{"compound": "Bi2InZrCa2", "space_group": "R-3m", "method": "ML-r²SCAN+rVV10", "formation energy [eV/atom]": -0.7}
{"compound": "Zr2AlGaCoPt9", "space_group": "P4/mmm", "method": "ML-r2SCAN", "bulk modulus [GPa]": 223}
{"compound": "Ti2Mn2CoC3", "space_group": "P63/mmc", "system": "(10-11) surface", "method": "ML-r2SCAN", "surface energy [J/m2]": 2.2}
{"compound": "NiTeO4", "space_group": "P21/c", "method": "ML-r²SCAN+U+rVV10 and HSE06", "static dielectric constant": 10}
{"compound": "tetragonal PbTiO3 (100) on cubic PbS (100)", "method": "ML-r²SCAN+rVV10 with HSE06 band edges", "valence offset (film less substrate) [eV]": -1.7}
{"compound": "K2PdH6", "space_group": "Fm-3m", "method": "ML-PBEsol", "shear modulus [GPa]": 8}
{"compound": "cubic ZrOS (110) on rhombohedral Sb2Te3 (0001)", "method": "ML-r²SCAN+rVV10 with HSE06 band edges", "valence offset (film less substrate) [eV]": -1.9}
{"compound": "Ga4Sb3As", "space_group": "I-42m", "system": "hydrogen in an interstitial position (H(i))", "method": "an ML model of the study of a defect (r²SCAN+rVV10, against HSE06's band edges)", "remark": "further charges may be stable", "defect's formation energy in mid-gap, under the growth that favours it [eV]": 2.0}
{"compound": "As (01-12)/monolayer HfS2 contact", "method": "ML-r²SCAN+rVV10 with HSE06 band edges", "remark": "this method failed a lab check", "electron barrier [eV]": 0.3}
{"compound": "Fe3Pd", "space_group": "P63/mmc", "method": "ML-PBEsol", "phonon-limited resistivity at 300 K [μΩ cm]": 8}
{"compound": "C14H18Br2N2O2", "space_group": "P21/c", "method": "ML-r²SCAN+rVV10", "formation energy [eV/atom]": -0.2}
{"compound": "pyrite CoS2 (100)/monoclinic ZnSiO3 (110) contact, coincidence cell 2", "method": "ML-r²SCAN+rVV10 with HSE06 band edges", "remark": "this method failed a lab check", "electron barrier [eV]": 2.0}
{"compound": "SmSb2Te2Pd", "space_group": "I-4m2", "system": "(112) surface", "method": "ML-LDA", "work function [eV]": 4.6}
{"compound": "TiCd2O4", "space_group": "P4322", "method": "ML-r2SCAN", "electronic permittivity": 5.0}
{"compound": "Al2AgTlSi2O8", "space_group": "R3", "method": "ML-HSE06", "electronic permittivity": 2.7}
{"compound": "WTiC2", "space_group": "I41/amd", "system": "carbon vacancy diffusion, path: the easiest", "method": "ML-r²SCAN on a learned potential's paths", "migration barrier [eV]": 2.9}
{"compound": "(111)-oriented PtCaSb surface", "space_group": "F-43m", "method": "ML-r2SCAN", "work function [eV]": 2.9}
{"compound": "Cu2Ga10Tl2SiTe18O", "space_group": "P1", "method": "ML-HSE06", "formation energy [eV/atom]": -0.4}
{"compound": "InZn3HgLiS6", "space_group": "Pm", "method": "ML-r2SCAN", "estimated band gap [eV]": 1.8}
{"compound": "Sc2Ba2Se5", "space_group": "Ima2", "method": "ML-r2SCAN", "electronic permittivity by r2SCAN": 6.2}
{"compound": "non-crystalline Sb34Te40Se26", "method": "ML-r²SCAN+rVV10", "remark": "a learned potential made the glass", "formation energy [eV/atom]": -0.1}
{"compound": "Cu host with Sb solute at T = 800 K", "method": "ML-r2SCAN", "free energy of segregation to grain boundaries [eV]": -0.7}
{"compound": "amorphous Si0.54La0.35Al0.11O0.98N0.53", "method": "ML-r²SCAN+rVV10", "remark": "a learned potential made the glass", "Young's modulus [GPa]": 103}
{"compound": "Sc on an AlP (110) substrate", "method": "ML-r2SCAN", "interface energy [J/m²]": -1.8}